Surrogate-model predictions

estimated r²SCAN+rVV10 gives orthorhombic PtSi(011) grown on hexagonal Nb3S4(11-20) a work of separation (WoS) of 1.2 J m-2.
estimated r²SCAN+rVV10 predicts that R-3m NaRhO2(0001) on P63/mmc K3Sb(10-10) has a work of separation (WoS) of 1 J m-2.
estimated r²SCAN+rVV10 predicts that TiSi2(010) (Fddd) grown on cubic ScF3(100) (remark: this method failed a lab check: work of separation) has a work of separation (WoS) of 0.7 J m-2.
estimated r²SCAN+rVV10 predicts that cubic Mo3Ge(100) grown on trigonal CaMg2N2(10-11) (remark: this method failed a lab check: work of separation) has a work of separation (WoS) of 2.2 J m-2.
estimated r²SCAN+rVV10 predicts that hexagonal TaB2(10-12) grown on monoclinic ZrS3(001) (remark: this method failed a lab check: work of separation) has a work of separation (WoS) of 2.1 J m-2.
estimated r²SCAN+rVV10 predicts that cubic BaNbO3(110) grown on cubic MgAu(111) has a work of separation (WoS) of 1.2 J m-2.
estimated r²SCAN+rVV10 predicts that TiAl(101) on top of N-terminated Ta2N(11−21) (remark: this method has passed no lab check, and failed one on pairs that react) has an interfacial cleavage energy of 3.4 J m-2.
estimated r²SCAN+rVV10 predicts that monoclinic MoO2(100) grown on antifluorite Li2O(111) (remark: this method failed a lab check: work of separation) has a work of separation (WoS) of 1.2 J m-2.
estimated r²SCAN+rVV10 gives Fm-3m Pd(111) on P6/mmm YCu5(0001) a work of separation (WoS) of 4.4 J m-2.
estimated r²SCAN+rVV10 predicts that rhombohedral SbI3(01-12) grown on tetragonal AgYTe2(101) has a work of separation (WoS) of 0.8 J m-2.
estimated r²SCAN+rVV10 predicts that R-3m Pt3Te4(0001) on R-3c Ti2O3(0001) has a work of separation (WoS) of 1.4 J m-2.
estimated r²SCAN+rVV10 gives hexagonal V2AlC(0001) grown on monoclinic ScAl3N4(010) [wurtzite (11-20)] (remark: this method failed a lab check: work of separation) a work of separation (WoS) of 2.8 J m-2.
estimated r²SCAN+rVV10 predicts that η′-Cu6Sn5(001) grown on tetragonal Sn(101) has a work of separation (WoS) of 1.6 J m-2.
estimated r²SCAN+rVV10 gives tetragonal TiAl3(001) grown on hexagonal Ti5Si3(10-10) a work of separation (WoS) of 3.7 J m-2.
estimated r²SCAN+rVV10 gives tetragonal CuAl2(101) grown on tetragonal CuBSe2(110) (remark: this method failed a lab check: work of separation) a work of separation (WoS) of 1.1 J m-2.
estimated r²SCAN+rVV10 predicts that D0a TaNi3(001) grown on hexagonal WB2(0001) has a work of separation (WoS) of 5.4 J m-2.
estimated r²SCAN+rVV10 gives tetragonal Ti4O5(100) grown on cubic CaS(100) (remark: this method failed a lab check: work of separation) a work of separation (WoS) of 1 J m-2.
estimated r²SCAN+rVV10 gives orthorhombic NiSi(011) grown on orthorhombic Cu2CdGeS4(110) (remark: this method failed a lab check: work of separation) a work of separation (WoS) of 1.2 J m-2.
estimated r²SCAN+rVV10 predicts that orthorhombic GeS(001) grown on pyrochlore Gd2Ti2O7(110) has a work of separation (WoS) of 0.6 J m-2.
estimated r²SCAN+rVV10 gives rutile RuO2(100) grown on L12 NbRh3(110) a work of separation (WoS) of 3.5 J m-2.
estimated r²SCAN+rVV10 gives Fm-3m ScB12(100) on P63/mcm Ti5Si3(10-10) a work of separation (WoS) of 4.9 J m-2.
estimated r²SCAN+rVV10 gives P4132 Ta3Al2C(110) on R32 Ni3Se2(01-12) a work of separation (WoS) of 3.3 J m-2.
estimated r²SCAN+rVV10 gives hexagonal YB2(10-11) grown on cubic NaCl(110) (remark: this method failed a lab check: work of separation) a work of separation (WoS) of 0.6 J m-2.
estimated r²SCAN+rVV10 predicts that tetragonal CoGa3(100) grown on hexagonal Zr(10-10) has a work of separation (WoS) of 3.5 J m-2.
estimated r²SCAN+rVV10 gives hexagonal WSe2(0001) grown on tetragonal InGaP2(100) [zincblende (110)] a work of separation (WoS) of 0.3 J m-2.
estimated r²SCAN+rVV10 gives B2 ErMg(100) grown on hexagonal Ru7B3(0001) a work of separation (WoS) of 4.3 J m-2.
estimated r²SCAN+rVV10 gives hexagonal MoN(11-20) grown on orthorhombic LaRh(010) a work of separation (WoS) of 2.7 J m-2.
estimated r²SCAN+rVV10 predicts that rock-salt PaN(100) grown on cubic NbC(100) has a work of separation (WoS) of 2.2 J m-2.
estimated r²SCAN+rVV10 gives hexagonal WC(10-10) grown on tetragonal HgCdTe2(112) [zincblende (110)] (remark: this method failed a lab check: work of separation) a work of separation (WoS) of 0.8 J m-2.
estimated r²SCAN+rVV10 predicts that La(111) on top of SrF2(110) (remark: this method failed a lab check: a work of adhesion's change between two substrates) has an interfacial cleavage energy of 0.9 J m-2.
estimated r²SCAN+rVV10 gives TaN(10-10) (P-62m) grown on hexagonal MgB2(10-11) a work of separation (WoS) of 3.1 J m-2.
estimated r²SCAN+rVV10 gives P4/mmm FePd(001) on P-3m1 CaI2(0001) (remark: this method failed a lab check: work of separation) a work of separation (WoS) of 0.4 J m-2.